Rough figures, taken from calculations and perturbed at random.

Method: approximate hybrid DFT (HSE06); property: energy relative to the main interface site (in place of Ge, in the interior of Ge); structure: Al incorporated on Ge or Si sites at the boundary between the Ge layer and the underlying Si(110) (1.59×10¹⁴ cm⁻²); value: about -0.07 eV.
Method: approximate DFT (r2SCAN); property: energy relative to the main interface site (in place of Ga, in the first atomic layer of Al0.5Ga0.5As); structure: Mn in place of Al or Ga at the interface of Al0.5Ga0.5As on GaAs(001) (1.56×10¹⁴ per cm²); value: about 0.02 eV.
Entry for substitutional B on the Al, Ga or In site at the In0.5Al0.5As/In0.5Ga0.5As(001) heterointerface (1.44×10¹⁴ cm⁻²): approximate DFT (r2SCAN) energy relative to the main interface site (in place of In, in the fourth atomic layer of In0.5Ga0.5As) = about 0.0 eV.
Turning to N in place of Ge or Si at the interface of Si0.5Ge0.5 on Si(111) (1.95×10¹⁴ per cm²) (remark: another sort of site lies lower; the alloy is an ordered stand-in), the approximate DFT (r2SCAN) energy relative to the main interface site (as an interstitial, in the interior of Si0.5Ge0.5) amounts to about -0.32 eV.
In the case of Zn substituting for Ge at the interface between GaAs and the Ge(001) substrate (1.55×10¹⁴ cm⁻²), the energy relative to the main interface site (in place of Ge, in the seventh atomic layer of Ge) from approximate DFT (r2SCAN) is about 0.58 eV.
Next is Bi in place of P at the interface of In0.5Al0.5P on In0.5Ga0.5P(001) (1.55×10¹⁴ per cm²), where approximate hybrid DFT (HSE06) puts the energy relative to the main interface site (in place of P, in the first atomic layer of In0.5Ga0.5P) at 0.08 eV.
What does approximate DFT (r2SCAN) give for the energy relative to the main interface site (in place of Si, in the third atomic layer of Si) of C in place of Ge or Si at the interface of Si0.5Ge0.5 on Si(001) (1.69×10¹⁴ per cm²) (remark: the alloy is an ordered stand-in)? -0.03 eV.
In this work, the energy relative to the main interface site (in place of In, in the third atomic layer of InP) for B in place of Al or In at the interface of In0.5Al0.5As on InP(001) (1.43×10¹⁴ per cm²) at the approximate hybrid DFT (HSE06) level is 0.01 eV.
The value we adopt for the approximate DFT (r2SCAN) energy relative to the main interface site (in place of Si, in the interior of Si0.5Ge0.5) of B substituting for Ge or Si at the interface between Si0.5Ge0.5 and the Ge(001) substrate (1.55×10¹⁴ cm⁻²) (remark: the alloy is an ordered stand-in) is 0.12 eV.
As for B incorporated on Ge or Si sites at the boundary between the Ge layer and the underlying Si(111) (1.95×10¹⁴ cm⁻²), the energy relative to the main interface site (in place of Si, in the interior of Si) with approximate hybrid DFT (HSE06) comes out at 0.59 eV.
In the case of substitutional Be on the Al or Ga site at the Al0.5Ga0.5As/GaAs(001) heterointerface (1.56×10¹⁴ cm⁻²), the energy relative to the main interface site (in place of Ga, in the second atomic layer of GaAs) from approximate DFT (r2SCAN) is about 0.01 eV.
Approximate DFT (r2SCAN) energy relative to the main interface site (in place of In, in the third atomic layer of InP) for substitutional B on the Ga or In site at the In0.5Ga0.5As/InP(001) heterointerface (1.43×10¹⁴ cm⁻²): 0.05 eV.
Turning to Na as an interstitial at the interface of Si0.5Ge0.5 on Ge(001) (1.55×10¹⁴ per cm²) (remark: the alloy is an ordered stand-in), the approximate hybrid DFT (HSE06) energy relative to the main interface site (as an interstitial, in the interface) amounts to -0.1 eV.
Applied to the chlorine interstitial at the interface between In0.25Ga0.75As and the GaAs(001) substrate (1.56×10¹⁴ cm⁻²), approximate hybrid DFT (HSE06) gives the energy relative to the main interface site (as an interstitial, in the interior of In0.25Ga0.75As) as about -0.06 eV.
